Machine-learning estimates for possibly hypothetical materials

ML-r2SCAN+U gives BaCaNiAs2O8 (space group P-1) a max. atomic-sphere spin moment ms of 1.73 μB.